These calculated values have been blurred a little, so none is exact

- polar orthorhombic HfO2, Mg substituting for Hf next to one La atom in place of a host Hf atom: approximate HSE06 (remark: the host may rearrange around Mg_Hf(+1)) binding energy (positive if they attract) (La_Hf(-1) + Mg_Hf(+1) → La_Hf–Mg_Hf(0)) 1.61 eV
- 4H-SiC, Si monovacancy adjacent to N occupying one C site: approximate HSE06 (remark: N_C–v_Si can rearrange into a lower defect; v_Si can rearrange into a lower defect) energy gain upon N_C(+1) + v_Si(-1) → N_C–v_Si(0) 1.49 eV
- monoclinic ZrO2, Ta substituting for Zr beside C in place of one O atom: approximate HSE06 pair binding energy at total charge -1 0.86 eV
- wurtzite AlN in P63mc, Ge substituting for Al paired with S on the N site: approximate HSE06 neutral binding energy 2.49 eV
- hafnon, HfSiO4, interstitial P carrying total charge +5: approximate r2SCAN (remark: r2SCAN's barrier changed by -0.31 eV from the smaller supercell to the larger, so it may not be converged in the cell's size; In r2SCAN a form with the displaced host atom further from the guest, or the host further rearranged, lies up to 0.6 eV below the lowest compact form) migration barrier (along [0 0 1]) 1.66 eV
- BN in F-43m, interstitial F diffusion, zinc-blende, charge +1: approximate r2SCAN (remark: r2SCAN's barrier changed by +0.38 eV from the smaller supercell to the larger, so it may not be converged in the cell's size) activation energy for migration (in all three dimensions) 1.5 eV
- silicon, Sn_Si-Sn_Si complex: approximate HSE06 binding energy of the pair in charge state 0 -0.14 eV
- diamond, complex of substitutional arsenic on the carbon sublattice and silicon substituting for carbon: approximate HSE06 binding energy (Fermi level at mid-gap) -1.99 eV
- zinc-blende GaSb in F-43m, Te on Sb's site next to a vacancy of Ga: approximate HSE06 ε(0/-1) − E_V -0.02 eV
- zinc-blende ZnS, Al on Zn's site next to a vacancy of S: approximate HSE06 pair binding energy at total charge +3 -1.3 eV
- Sc2O3 in Ia-3, Co migration by the interstitial mechanism, bixbyite, charge +3: approximate r2SCAN (remark: r2SCAN's barrier changed by -0.30 eV from the smaller supercell to the larger, so it may not be converged in the cell's size; At the highest saddle the closed shell isn't the lowest electronic state; If the spin changes on the way, to 2 unpaired electrons, the barrier in r2SCAN in the smaller cell could be as low as 2.16 eV; If the spin changes on the way, to 4 unpaired electrons, the barrier in r2SCAN could be as low as 2.07 eV; If the spin changes on the way, to 4 unpaired electrons, the barrier in HSE06 could be as low as 1.94 eV) migration enthalpy (in all three dimensions) 3.12 eV
- hcp Co, Ge_Co with a neighbouring V_Co: approximate r2SCAN migration enthalpy (in all three dimensions) 0.7 eV
- c-In2O3, Mo_In-F_i complex: approximate HSE06 (remark: F_i can rearrange into a lower defect) equilibrium binding energy at the conduction band's bottom 0.72 eV
- alpha-quartz SiO2 in P3221, F on O's site next to N on O's site: approximate HSE06 (remark: F_O–N_O(+1) has rearranged away from the named sites; F_O–N_O(0) has rearranged away from the named sites) position of the +1/0 level above the VBM 0.92 eV
- Si2N2O, interstitial Mg atom [+2], orthorhombic: approximate HSE06 diffusion barrier (along [0 0 1]) 0.21 eV
- β-Si3N4 in P63/m, 1NN complex of the Mg_Si substitutional defect with O at an interstitial site: approximate HSE06 (remark: Mg_Si–O_i(0) can rearrange into a lower defect; Mg_Si–O_i can rearrange into a lower defect) E(0/-1) − E_VBM 0.76 eV